Approximate values from a learned model for possibly hypothetical materials (not calculations)

In₀.₁₂₅Al₀.₅₆₂₅Ga₀.₃₁₂₅N/InₓAl₁₋ₓN (x = 0.375) heterojunction, coherently strained to (0001)-oriented GaN | ML-HSE06+SOC (remark: this method failed a lab check) | hole barrier from the first layer into the second: -0.30 eV
ZnₓCd₁₋ₓSe (x = 0.875)/Cd₀.₈₇₅Mg₀.₁₂₅S₀.₈₁₂₅Te₀.₁₈₇₅ heterojunction, coherently strained to (001)-oriented GaAs | ML-HSE06+SOC (remark: this method failed a lab check) | hole barrier from the first layer into the second: -0.03 eV
InₓAl₁₋ₓAs (x = 0.875)/Al₀.₈₁₂₅Ga₀.₁₈₇₅As₀.₆₂₅Sb₀.₃₇₅ heterojunction, coherently strained to (001)-oriented In₀.₇₅Al₀.₂₅As | ML-HSE06+SOC (remark: this method failed a lab check) | hole barrier from the first layer into the second: -0.08 eV
InAs/In₀.₅Al₀.₁₂₅Ga₀.₃₇₅Sb heterojunction, coherently strained to (001)-oriented InP | ML-HSE06+SOC (remark: this method failed a lab check) | hole barrier from the first layer into the second: -0.83 eV
In₀.₅Al₀.₁₈₇₅Ga₀.₃₁₂₅As/HgₓMg₁₋ₓS (x = 0.4375) heterojunction, coherently strained to (001)-oriented GaSb | ML-HSE06+SOC (remark: this method failed a lab check) | hole barrier from the first layer into the second: 1.14 eV
Si₁₋ₓSnₓ (x = 0.0625)/Si₁₋ₓGeₓ (x = 0.28125) heterojunction, coherently strained to (110)-oriented Si₀.₂₅Ge₀.₇₅ | ML-HSE06+SOC (remark: this method failed a lab check) | hole barrier from the first layer into the second: -0.06 eV
Ge₁₋ₓSnₓ (x = 0.125)/Si₁₋ₓGeₓ (x = 0.90625) heterojunction, coherently strained to (110)-oriented Ge | ML-HSE06+SOC (remark: this method failed a lab check) | hole barrier from the first layer into the second: 0.34 eV
In₀.₆₈₇₅Ga₀.₃₁₂₅As₀.₆₂₅P₀.₃₇₅/GaAs₁₋ₓSbₓ (x = 0.4375) heterojunction, coherently strained to (001)-oriented InP | ML-HSE06+SOC (remark: this method failed a lab check) | hole barrier from the first layer into the second: -0.47 eV
Si0.75Ge0.25/Si0.25Ge0.6875Sn0.0625 on GaAs0.375P0.625(110) | ML-HSE06+SOC (remark: this method failed a lab check) | hole barrier from the first layer into the second: -0.64 eV
In0.6875Ga0.3125As/AlAs on GaAs(110) | ML-HSE06+SOC (remark: this method failed a lab check) | hole barrier from the first layer into the second: 0.85 eV
In₀.₈₇₅Al₀.₁₂₅As₀.₂₅P₀.₇₅/Zn₀.₄₃₇₅Cd₀.₁₈₇₅Mg₀.₃₇₅S₀.₃₇₅Se₀.₆₂₅ heterojunction, coherently strained to (001)-oriented MgS₀.₀₆₂₅Se₀.₉₃₇₅ | ML-HSE06+SOC (remark: this method failed a lab check) | hole barrier from the first layer into the second: 0.92 eV
In₀.₆₈₇₅Al₀.₂₅Ga₀.₀₆₂₅As₀.₅₆₂₅P₀.₄₃₇₅/In₀.₀₆₂₅Al₀.₃₁₂₅Ga₀.₆₂₅As heterojunction, coherently strained to (001)-oriented GaAs | ML-HSE06+SOC (remark: this method failed a lab check) | hole barrier from the first layer into the second: -0.01 eV
GaP0.375Sb0.625/Zn0.25Cd0.3125Mg0.4375S0.5Se0.5 on In0.625Ga0.375As(001) | ML-HSE06+SOC (remark: this method failed a lab check) | hole barrier from the first layer into the second: 1.81 eV
In₀.₆₈₇₅Al₀.₃₁₂₅As₀.₆₈₇₅Sb₀.₃₁₂₅/In₀.₇₅Al₀.₂₅As₀.₉₃₇₅Sb₀.₀₆₂₅ heterojunction, coherently strained to (001)-oriented InP | ML-HSE06+SOC (remark: this method failed a lab check) | hole barrier from the first layer into the second: 0.30 eV
In₀.₀₆₂₅Ga₀.₉₃₇₅As₀.₅₆₂₅Sb₀.₄₃₇₅/CdₓMg₁₋ₓS (x = 0.5) heterojunction, coherently strained to (110)-oriented Ge | ML-HSE06+SOC (remark: this method failed a lab check) | hole barrier from the first layer into the second: 2.47 eV
Hg₀.₅Zn₀.₅S₀.₃₁₂₅Se₀.₆₈₇₅/InP heterojunction, coherently strained to (001)-oriented InP | ML-HSE06+SOC (remark: this method failed a lab check) | hole barrier from the first layer into the second: -0.10 eV
In₀.₄₃₇₅Ga₀.₅₆₂₅As₀.₄₃₇₅Sb₀.₅₆₂₅/In₀.₃₇₅Al₀.₆₂₅As₀.₅₆₂₅Sb₀.₄₃₇₅ heterojunction, coherently strained to (001)-oriented InAs | ML-HSE06+SOC (remark: this method failed a lab check) | hole barrier from the first layer into the second: 0.34 eV
Hg0.125Mg0.875S0.9375Se0.0625/GaAs0.0625P0.9375 on GaAs(001) | ML-HSE06+SOC (remark: this method failed a lab check) | hole barrier from the first layer into the second: -1.68 eV
InP/Al₀.₁₂₅Ga₀.₈₇₅As₀.₃₇₅Sb₀.₆₂₅ heterojunction, coherently strained to (001)-oriented InAs | ML-HSE06+SOC (remark: this method failed a lab check) | hole barrier from the first layer into the second: -0.71 eV
InₓAl₁₋ₓP (x = 0.375)/ZnS₁₋ₓTeₓ (x = 0.5625) heterojunction, coherently strained to (001)-oriented Al₀.₁₂₅Ga₀.₈₇₅As | ML-HSE06+SOC (remark: this method failed a lab check) | hole barrier from the first layer into the second: -0.51 eV
In₀.₅₆₂₅Ga₀.₄₃₇₅As₀.₅₆₂₅P₀.₄₃₇₅/Al₀.₉₃₇₅Ga₀.₀₆₂₅As₀.₆₈₇₅Sb₀.₃₁₂₅ heterojunction, coherently strained to (001)-oriented AlAs₀.₆₈₇₅Sb₀.₃₁₂₅ | ML-HSE06+SOC (remark: this method failed a lab check) | hole barrier from the first layer into the second: -0.05 eV
H₁₋ₓGeₓ (x = 0.75)/Si₁₋ₓGeₓ (x = 0.125) heterojunction, coherently strained to (001)-oriented Si | ML-HSE06+SOC (remark: this method failed a lab check) | hole barrier from the first layer into the second: 0.74 eV
Ge/Si₁₋ₓGeₓ (x = 0.59375) heterojunction, coherently strained to (001)-oriented GaP | ML-HSE06+SOC (remark: this method failed a lab check) | hole barrier from the first layer into the second: 0.44 eV
Si0.71875Ge0.28125/Si0.59375Pb0.40625 on Si0.25Ge0.75(001) | ML-HSE06+SOC (remark: this method failed a lab check) | hole barrier from the first layer into the second: -0.43 eV
In0.75Ga0.25As/Al0.75Ga0.25As0.3125Sb0.6875 on GaAs(001) | ML-HSE06+SOC (remark: this method failed a lab check) | hole barrier from the first layer into the second: -0.30 eV
In₀.₁₂₅Ga₀.₈₇₅As₀.₈₁₂₅P₀.₁₈₇₅/In₀.₀₆₂₅Al₀.₁₈₇₅Ga₀.₇₅P heterojunction, coherently strained to (001)-oriented GaAs | ML-HSE06+SOC (remark: this method failed a lab check) | hole barrier from the first layer into the second: 0.37 eV
ZnS0.25Se0.75/Zn0.375Mg0.625S0.1875Se0.8125 on GaAs(110) | ML-HSE06+SOC (remark: this method failed a lab check) | hole barrier from the first layer into the second: 0.43 eV
ZnₓCd₁₋ₓSe (x = 0.25)/InₓAl₁₋ₓAs (x = 0.5625) heterojunction, coherently strained to (001)-oriented InP | ML-HSE06+SOC (remark: this method failed a lab check) | hole barrier from the first layer into the second: -0.58 eV
Al₀.₅Ga₀.₅As₀.₈₇₅P₀.₁₂₅/Al₀.₅₆₂₅Ga₀.₄₃₇₅As₀.₆₈₇₅P₀.₃₁₂₅ heterojunction, coherently strained to (110)-oriented Ge | ML-HSE06+SOC (remark: this method failed a lab check) | hole barrier from the first layer into the second: 0.09 eV
HgₓZn₁₋ₓTe (x = 0.0625)/InP₁₋ₓSbₓ (x = 0.375) heterojunction, coherently strained to (110)-oriented GaSb | ML-HSE06+SOC (remark: this method failed a lab check) | hole barrier from the first layer into the second: -0.24 eV
AlAs₁₋ₓSbₓ (x = 0.875)/In₀.₄₃₇₅Al₀.₅₆₂₅P₀.₆₂₅Sb₀.₃₇₅ heterojunction, coherently strained to (001)-oriented InAs | ML-HSE06+SOC (remark: this method failed a lab check) | hole barrier from the first layer into the second: 0.09 eV
Zn₀.₄₃₇₅Mg₀.₅₆₂₅Se₀.₄₃₇₅Te₀.₅₆₂₅/InₓAl₁₋ₓAs (x = 0.375) heterojunction, coherently strained to (110)-oriented GaSb | ML-HSE06+SOC (remark: this method failed a lab check) | hole barrier from the first layer into the second: -0.68 eV